- GeSi2O6 (space group C2/c), Al on Si's site, in the growth that favours it most: ML-r²SCAN with HSE06 band edges (remark: further charges may be stable) formation energy (charge 0, Fermi level at VBM) 1.83 eV
- Cu2InAlTe4 (space group I-42m), Se on Te's site, in the growth that favours it most: ML-r²SCAN+rVV10 with HSE06 band edges (remark: further charges may be stable) formation energy (charge 0, Fermi level at VBM) 0.22 eV
- triclinic CaGe2O5, N on the O site, in the growth that favours it most: ML-r²SCAN with HSE06 band edges (remark: further charges may be stable) formation energy (charge 0, Fermi level at VBM) 3.08 eV
- CdIn4P4Se (space group R3m, #160), As on the Se site, in the growth that favours it most: ML-r²SCAN+rVV10 with HSE06 band edges (remark: further charges may be stable) formation energy (charge 0, Fermi level at VBM) 1.10 eV
- ordered Mg0.125Cd0.875O (space group P3m1, #156), F on the O site, in the growth that favours it most: ML-r²SCAN with HSE06 band edges (remark: further charges may be stable) formation energy (charge 0, Fermi level at VBM) -0.09 eV
- La3KSnSe7 (space group C2/m, #12), Sn-on-La antisite, in the growth that favours it most: ML-r²SCAN+rVV10 with HSE06 band edges (remark: further charges may be stable) formation energy (charge 0, Fermi level at VBM) 0.94 eV
- Cd2GeSiP4 (space group P-1), O on P's site, in the growth that favours it most: ML-r²SCAN with HSE06 band edges (remark: further charges may be stable) formation energy (charge 0, Fermi level at VBM) 2.43 eV
- ordered Hg0.2Mg0.8Se (space group R3m, #160), Se-on-Hg antisite, in the growth that favours it most: ML-r²SCAN with HSE06 band edges (remark: further charges may be stable) formation energy (charge 0, Fermi level at VBM) 1.47 eV
- KCu2NbSe4 (space group Ama2, #40), N on the Se site, in the growth that favours it most: ML-r²SCAN+rVV10 with HSE06 band edges (remark: further charges may be stable) formation energy (charge 0, Fermi level at VBM) 2.40 eV
- AlN (space group F-43m), Te on N's site, in the growth that favours it most: ML-r²SCAN with HSE06 band edges (remark: further charges may be stable) formation energy (charge 0, Fermi level at VBM) 5.57 eV
- ordered Ga0.5Al0.5Sb (space group P-4m2, #115), Ga-on-Al antisite, in the growth that favours it most: ML-r²SCAN+rVV10 with HSE06 band edges (remark: further charges may be stable) formation energy (charge 0, Fermi level at VBM) 0.00 eV
- yttrium(III) fluoride (space group P63/m, #176), Sc interstitial defect, in the growth that favours it most: ML-r²SCAN with HSE06 band edges (remark: further charges may be stable) formation energy (charge 0, Fermi level at VBM) 3.29 eV
- Zn2SnSe4 (space group I-4, #82), Nd on the Zn site, in the growth that favours it most: ML-r²SCAN+rVV10 with HSE06 band edges (remark: further charges may be stable) formation energy (charge 0, Fermi level at VBM) 2.53 eV
- WSi3O8 (space group P3221, #154), O interstitial, in the growth that favours it most: ML-r²SCAN with HSE06 band edges (remark: further charges may be stable) formation energy (charge 0, Fermi level at VBM) 2.68 eV
- Ag2ZnGeTe3S (space group Cm, #8), Ag vacancy, in the growth that favours it most: ML-r²SCAN+rVV10 with HSE06 band edges (remark: further charges may be stable) formation energy (charge 0, Fermi level at VBM) 0.36 eV
- Bi2Te3 (space group R-3m), N on Bi's site, in the growth that favours it most: ML-r²SCAN+rVV10 with HSE06 band edges (remark: further charges may be stable) formation energy (charge 0, Fermi level at VBM) 3.12 eV
- AlBe2InSe4 (space group I-42m, #121), F on the Se site, in the growth that favours it most: ML-r²SCAN with HSE06 band edges (remark: further charges may be stable) formation energy (charge 0, Fermi level at VBM) 2.21 eV
- CaAgSb (space group Pnma), C on Sb's site, in the growth that favours it most: ML-r²SCAN with HSE06 band edges (remark: further charges may be stable) formation energy (charge 0, Fermi level at VBM) 3.33 eV
- Ca3BiN (space group Pm-3m, #221), Sn on the Bi site, in the growth that favours it most: ML-r²SCAN with HSE06 band edges (remark: further charges may be stable) formation energy (charge 0, Fermi level at VBM) 0.48 eV
- Cu2InGaO4 (space group P-3m1), N on O's site, in the growth that favours it most: ML-r²SCAN with HSE06 band edges (remark: further charges may be stable) formation energy (charge 0, Fermi level at VBM) 3.58 eV
- silver indium disulfide (space group Pna21, #33), H interstitial defect, in the growth that favours it most: ML-r²SCAN with HSE06 band edges (remark: further charges may be stable) formation energy (charge 0, Fermi level at VBM) 1.77 eV
- osmium sesquisilicide (space group Pbcn, #60), Ge on the Si site, in the growth that favours it most: ML-r²SCAN with HSE06 band edges (remark: further charges may be stable) formation energy (charge 0, Fermi level at VBM) 0.15 eV
- K3Tl3SeS2O12 (space group Pm), Mg on Se's site, in the growth that favours it most: ML-r²SCAN with HSE06 band edges (remark: further charges may be stable) formation energy (charge 0, Fermi level at VBM) 3.12 eV
- Y2MgSe4 (space group Fd-3m, #227), N on the Se site, in the growth that favours it most: ML-r²SCAN+rVV10 with HSE06 band edges (remark: further charges may be stable) formation energy (charge 0, Fermi level at VBM) 2.60 eV
- Ba2CuO2Br (space group R-3m, #166), Cu vacancy, in the growth that favours it most: ML-r²SCAN with HSE06 band edges (remark: further charges may be stable) formation energy (charge 0, Fermi level at VBM) 2.03 eV
- KInSe2 (space group R-3m, #166), Ho on the K site, in the growth that favours it most: ML-r²SCAN+rVV10 with HSE06 band edges (remark: further charges may be stable) formation energy (charge 0, Fermi level at VBM) 1.81 eV
- Cu6SnWSe8 (space group F-43m, #216), Nb on the W site, in the growth that favours it most: ML-r²SCAN with HSE06 band edges (remark: further charges may be stable) formation energy (charge 0, Fermi level at VBM) 0.78 eV
- BiIrSe (space group P213, #198), N on the Se site, in the growth that favours it most: ML-r²SCAN with HSE06 band edges (remark: further charges may be stable) formation energy (charge 0, Fermi level at VBM) 4.17 eV
- Zr3Sn2Se8 (space group C2/m, #12), Sb on the Zr site, in the growth that favours it most: ML-r²SCAN+rVV10 with HSE06 band edges (remark: further charges may be stable) formation energy (charge 0, Fermi level at VBM) 0.59 eV
- Ge2MoO6 (space group P-6m2, #187), Mo-on-Ge antisite, in the growth that favours it most: ML-r²SCAN+rVV10 with HSE06 band edges (remark: further charges may be stable) formation energy (charge 0, Fermi level at VBM) 0.89 eV
- gallium monoarsenide (space group F-43m, #216), Zn on the Ga site, in the growth that favours it most: ML-r²SCAN with HSE06 band edges (remark: further charges may be stable) formation energy (charge 0, Fermi level at VBM) 0.52 eV